These calculated values have been blurred a little, so none is exact.

The E_seg relative to the bulk obtained with approximate r²SCAN (Ansatz, unrelaxed) for B for Si in plane 2 (site 4, with 1 Ti and 4 Si as neighbours) at a contact of amorphous Ti0.50Si0.50 on Si, sample 7 is about -0.2 eV.
The approximate r²SCAN (VASP, relaxed) prediction for the E_seg relative to the bulk of S for Ge in plane 4 (site 4, with 3 Ge and 1 Si as neighbours) at a contact of amorphous Ti0.50(Si,Ge)0.50 on Si0.5Ge0.5, sample 2 is -0.6 eV.
In this work, the E_seg relative to the bulk for the phosphorus dopant replacing silicon at site 1 of atomic plane 4 (coordinated by 4 Si) at the interface between silicon and amorphous Ti0.50Si0.50, sample 14 at the approximate HSE06 + SOC level is -0.16 eV.
As for the boron dopant replacing silicon at site 1 of atomic plane 4 (coordinated by 4 Si) at the interface between silicon and amorphous Co0.50Si0.50, sample 3, the E_seg relative to the bulk with approximate r²SCAN (Ansatz, on VASP's structure) comes out at about -0.06 eV.
Evaluating the E_seg relative to the bulk for B in a void of the film (site 1, with 2 Pt as neighbours) at a contact of amorphous Pt0.50Si0.50 on Si, sample 3 with approximate HSE06 + SOC gives about 0.14 eV.
In approximate HSE06 + SOC, the E_seg relative to the bulk associated with P for Ge in the film (site 7, with 4 Ti and 2 Ge as neighbours) at a contact of amorphous Ti0.33(Si,Ge)0.67 on Si0.5Ge0.5, sample 1 is -1.6 eV.
For Al_Si at the a-Ti0.50Si0.50/Si interface (wide sample 9, layer 1, site 5, nearest neighbors: 2 Ti, 3 Si), approximate HSE06 (VASP, unrelaxed) gives the E_seg relative to the bulk as about -1.32 eV.
For the E_seg relative to the bulk for the indium dopant replacing silicon at site 4 of atomic plane 2 (coordinated by 4 Si) at the interface between silicon and amorphous Ti0.50Si0.50, sample 10, the approximate r²SCAN (VASP, relaxed, spin orbit: False) value is -1.09 eV.
Applied to a-Ti0.50(Si,Ge)0.50/Si0.5Ge0.5 contact sample 10 with interstitial C in the film (site 3, neighbors: 2 Ti, 1 Ge, 3 Si), approximate r²SCAN (VASP, relaxed) gives the E_seg relative to the bulk as -0.92 eV.
As for S_Ge at the a-Ti0.50(Si,Ge)0.50/Si0.5Ge0.5 interface (layer 1, site 4, neighbors: 3 Ti + 2 Ge + 1 Si, sample 22), the E_seg relative to the bulk with approximate r²SCAN (VASP, relaxed) comes out at about -1.76 eV.
Modelling substitutional B on Si site 2 (1 Hf and 3 Si neighbors) in layer 1 of the a-Hf0.50Si0.50/Si interface (sample 4) with approximate r²SCAN (Ansatz, unrelaxed, k points: 4, spin orbit: False), one finds that the E_seg relative to the bulk is about -0.58 eV.
Property: E_seg relative to the bulk; system: P in a void of the film (site 3, with 5 Pt and 3 Si as neighbours) at a contact of amorphous Pt0.50Si0.50 on Si, sample 3; approximate r²SCAN (VASP, unrelaxed) value: 2.6 eV.
The approximate r²SCAN (VASP, relaxed) E_seg relative to the bulk for As for Si in plane 4 (site 2, with 2 Ge and 2 Si as neighbours) at a contact of amorphous Ti0.62(Si,Ge)0.38 on Si0.5Ge0.5, sample 1 is about -0.38 eV.
Going by approximate r²SCAN (VASP, relaxed), the E_seg relative to the bulk for Sb_Si at the a-Ti0.50Si0.50/Si interface (wide sample 6, layer 1, site 5, nearest neighbors: 1 Ti, 4 Si) should be -0.41 eV.
According to approximate HSE06 (VASP, unrelaxed), the E_seg relative to the bulk for P_Si at the a-Ti0.50(Si,Ge)0.50/Si0.5Ge0.5 contact (sample 15, plane 2, site 1, neighbours: 2 Ge, 2 Si) equals about -0.75 eV.
